Approximate values: calculated results with some random noise added.

Property: dopant energy on the Ge lattice site in the second Si$_{0.75}$Ge$_{0.25}$ atomic layer from the interface, relative to the primary interface site; system: a substitutional Tl impurity (Ge or Si site) at the Si$_{0.75}$Ge$_{0.25}$-on-Si(001) interface (areal density 1.69 × 10¹⁴ cm⁻²) (remark: the alloy is an ordered stand-in); approximate DFT (r2SCAN) value: about 0.05 eV.
For the binding energy of the complex for neutral defects (positive if bound) for the Ga$_{Si}$-As$_{Si}$ associate in α-quartz SiO$_{2}$ (P3$_{2}$21, no. 154), the approximate hybrid DFT (HSE06) value is 4.38 eV.
In this work, the diffusivity activation energy E$_{A}$ for diffusion of the Ge$_{Ru}$-v$_{Ru}$ complex in Ru (P6$_{3}$/mmc, no. 194, hcp) at the approximate DFT (r2SCAN) level is about 4.20 eV.
Note that the approximate r²SCAN+rVV10 W$_{ad}$ (unrelaxed) for monolayer InSe on 1T-TaS2 is about 0.59 J/m2.
Note on In migration by the vacancy mechanism in CoSi2 (Fm-3m, fluorite-type, on Co's site, paired with a vacancy of Co): migration barrier for 3D diffusion with approximate DFT (r2SCAN) is about 3.43 eV.
Modelling P6$_{3}$/mmc MoSe$_{2}$(0001) with a Pbcn MgTe$_{2}$O$_{5}$(110) overlayer with approximate r²SCAN+rVV10 with HSE06 band edges, one finds that the valence band discontinuity ΔE$_{v}$ (positive if higher in the film) is -0.01 eV.
System: N on O's site next to Zr on La's site in hexagonal La2O3 (P-3m1); functional: approximate PBE0; (0/-2) charge transition level above the VBM: 5.42 eV.
The approximate DFT (r2SCAN) number for the migration barrier for 3D diffusion of Al diffusing interstitially in Sc$_{2}$O$_{3}$ (Ia$\bar{3}$, no. 206, bixbyite, triply positive) is about 1.6 eV.
For the Fe$_{Ga}$-C$_{O}$ associate in β-Ga$_{2}$O$_{3}$, the approximate hybrid DFT (HSE06) binding energy of the complex for (C$_{O}$–Fe$_{Ga}$)$^{•}$ from C$_{O}^{•}$ + Fe$_{Ga}^{×}$ (positive if bound) is 0.46 eV.
The highest transition state energy for dopant hopping that approximate hybrid DFT (HSE06) assigns to diffusion of the Sn$_{Zr}$-v$_{Zr}$ complex in ZrO$_{2}$ (P2$_{1}$/c, no. 14, monoclinic, net charge -4) is about 2.4 eV.
